Machine-learning estimates, not calculations

ML-r²SCAN+rVV10 predicts that I4/mmm Ba3In2O6(001) on P-43n Ag3PO4(100) has a work of separation per unit area of 1.06 J/m².

ML-r²SCAN+rVV10 gives SrZrO₃(110) [Pm-3m] on an AgAlSe₂(101) [I-42d] substrate a work of separation per unit area of 1.13 J/m².

ML-r²SCAN+rVV10 gives Ir(111)/Ti-terminated Ti₃SiC₂(0001) (remark: this method has passed no lab check, and failed one on pairs that react) an interface separation energy of 6.11 J/m².

ML-r²SCAN+rVV10 gives Se(10-10) [P3₁21] on a CuBS₂(101) [I-42d] substrate a work of separation per unit area of 0.62 J/m².

ML-r²SCAN+rVV10 predicts that Ti₂InN(10-10) [P6₃/mmc] on a LaOS(110) [Cmce] substrate (remark: this method failed a lab check: work of separation) has a work of separation per unit area of 1.14 J/m².

ML-r²SCAN+rVV10 predicts that ZrC(100) [Fm-3m] on a Bi₂TeO₆(010) [Cmce] substrate (remark: this method failed a lab check: work of separation) has a work of separation per unit area of 2.34 J/m².

ML-r²SCAN+rVV10 predicts that ScAlN₂(100) [Pmc2₁] [wurtzite (11-20)] on a TlAgTe(001) [Pnma] substrate has a work of separation per unit area of 0.79 J/m².

ML-r²SCAN+rVV10 predicts that TaIrTe₄(001) [Pmn2₁] on a Ta₄AlC₃(0001) [P6₃/mmc] substrate has a work of separation per unit area of 1.55 J/m².

ML-r²SCAN+rVV10 predicts that TiGe₂(111) [Fddd] on a Ca₃BiN(100) [Pm-3m] substrate (remark: this method failed a lab check: work of separation) has a work of separation per unit area of 1.54 J/m².

ML-r²SCAN+rVV10 gives Ta₂AlC(0001) [P6₃/mmc] on a LaRu₂(110) [Fd-3m] substrate a work of separation per unit area of 4.82 J/m².

ML-r²SCAN+rVV10 predicts that V₃B₄(110) [Immm] on a La₄O₄Se₃(100) [Amm2] substrate (remark: this method failed a lab check: work of separation) has a work of separation per unit area of 1.62 J/m².

ML-r²SCAN+rVV10 predicts that WN(10-10) [P-6m2] on a Mo₂B(001) [I4/mcm] substrate has a work of separation per unit area of 3.56 J/m².

ML-r²SCAN+rVV10 predicts that Pd₂Si(10-10) [P-62m] on a K₂SnCl₆(110) [Fm-3m] substrate (remark: this method failed a lab check: work of separation) has a work of separation per unit area of 0.42 J/m².

ML-r²SCAN+rVV10 predicts that P4/nmm InBi(001) on P-3m1 Pd3P2S8(0001) (remark: this method failed a lab check: work of separation) has a work of separation per unit area of 0.16 J/m².

ML-r²SCAN+rVV10 gives TaMoN(001) [P4/nmm] on a CoSn(10-10) [P6/mmm] substrate a work of separation per unit area of 1.9 J/m².

ML-r²SCAN+rVV10 gives Pm(0001) [P6₃/mmc] on an Au(100) [Fm-3m] substrate a work of separation per unit area of 3.26 J/m².

ML-r²SCAN+rVV10 predicts that MgPd(110) [Pm-3m] on a WSi₂(110) [I4/mmm] substrate has a work of separation per unit area of 2.9 J/m².

ML-r²SCAN+rVV10 gives Ta₅B₆(010) [Cmmm] on a BaPd(010) [Cmcm] substrate a work of separation per unit area of 1.93 J/m².

ML-r²SCAN+rVV10 predicts that P63mc BeO(11-20) on P21/c TaON(11-1) has a work of separation per unit area of 0.98 J/m².

ML-r²SCAN+rVV10 gives Ir(111) on RuB2(210) (ruthenium diboride structure) (remark: this method has passed no lab check, and failed one on pairs that react) an interface separation energy of 4.1 J/m².

ML-r²SCAN+rVV10 gives P-3m1 Ta2C(10-10) on Pm-3m LaPb3(110) a work of separation per unit area of 2.92 J/m².

ML-r²SCAN+rVV10 gives LaB₆(111) [Pm-3m] on a LaPd₃(100) [Pm-3m] substrate a work of separation per unit area of 2.43 J/m².

ML-r²SCAN+rVV10 predicts that Nb₃S₄(10-10) [P6₃/m] on a Pt(111) [Fm-3m] substrate has a work of separation per unit area of 2.42 J/m².

ML-r²SCAN+rVV10 predicts that ZnAl₂Se₄(100) [I-4] on a HfSe₃(001) [P2₁/m] substrate has a work of separation per unit area of 0.17 J/m².